Cu7AuAl16 (Fm-3m) was studied in ML-r²SCAN, where its A_U equals 0.243. HfZrP (Pnma) was studied in ML-r²SCAN, where its ρ × λ (best axis) equals 13.8 ×10⁻¹⁶ Ω m². Within ML-r²SCAN, the point defect Va_S^× in Ba12Zn3Hg4Te4S15 (P312) (μ_S at the S-rich limit) is found to have an unrelaxed defect formation energy of 3.35 eV. Mn2Be (I4/mcm) was studied in ML-r²SCAN, where its small-sphere absorption in water over the 700–1350 nm range equals 4.29 μm²/μm³. Within ML-r²SCAN, KNaThTe3 (Cmcm) is found to have a non-SOC r2SCAN band gap of 2.00 eV. Within ML-r²SCAN, Sr2CaZn3Si4 (P-4m2) is found to have a real relative permittivity (n² − k²) at 633 nm of 8.4. Zr3Cu2Al4 (C2/m) was studied in ML-r²SCAN, where its spectral position of the reflectivity minimum equals 461 nm. Ca4Pt2Ga3 (C2/m) was studied in ML-r²SCAN, where its longitudinal wave speed c_L equals 3.82 km s⁻¹.